These notes report only estimates from a machine-learned model of what the named methods would give, not calculations or measurements. Some random noise has been added.

When the Mo_Ge–Mo_i complex in diamond-cubic Ge (Fd-3m) is treated with ML-HSE06, the binding energy (positive = bound) for neutral pair from neutral constituents is 2.4 eV.
In the ML-r²SCAN description of the interface between Pb(001) and WSi<sub>2</sub>(110) containing 5.0e14 atoms/cm² of Cl (remark: not checked against measurements), the work of adhesion (energy per area to part the interface into relaxed surfaces, leaving the impurity where the energy is lower) is about 0.4 J m⁻².
For the work of separation for a layer of Pb(001) on a substrate of NiSi(011) with 9.1 atoms of N per square nanometre sandwiched between them (remark: not checked against measurements), the ML-r²SCAN value is 0.9 J m⁻².
System: the V_Mo defect and an added Cl atom on top of the layer on neighbouring sites in monolayer MoTe<sub>2</sub> (remark: all defects neutral); functional: ML-HSE06; binding energy: 0.9 eV.
Property: segregation energy (dopant energy at the best interface site minus that inside the semiconductor); system: the Ni/SiGe(110) heterointerface hosting an extra Ru atom between lattice sites (remark: an idealized interface); ML-r²SCAN value: -2.2 eV.
Result for a defect pair of a substitutional rhenium atom and an interstitial gold atom (Re_Si–Au_i) in Si-I, ML-HSE06 level, complex binding energy (> 0 is attractive) for neutral pair from neutral constituents: about 1.0 eV.
As for a pair made of an In-site vacancy and a Mg atom occupying a Zn lattice site in ZnGaInO₄ (P2/m, long-range-ordered alloy), the binding energy of the complex (neutral pair from neutral constituents, positive means attraction) with ML-HSE06 comes out at about 0.01 eV.
For Au at an interstitial site where Sr meets Si(110) (remark: an idealized interface), the best-site segregation energy expected from ML-r²SCAN is about -2.9 eV.
Here the pair binding energy for neutral defects (isolated defects minus complex) for the oxygen-niobium pair (O<sub>i</sub>–Nb<sub>i</sub>) in hexagonal lanthanum(III) oxide (P-3m1) is given by ML-HSE06 as 4.20 eV.
In this work, the E_bind (> 0 is attractive) for neutral pair from neutral constituents for the Ti_i–Nb_i pair in Si at the ML-HSE06 level is about 1.12 eV.
